## amorphous Ge55Sb4Se33Te8
ML-r2SCAN with HSE06's shift results
remark: a learned potential made the glass; this method failed a lab check
predicted optical band gap Eg from the Tauc plot: 0.51 eV

## amorphous As29Si30Te41
ML-r2SCAN with HSE06's shift results
remark: a learned potential made the glass; this method failed a lab check
predicted optical band gap Eg from the Tauc plot: 1.02 eV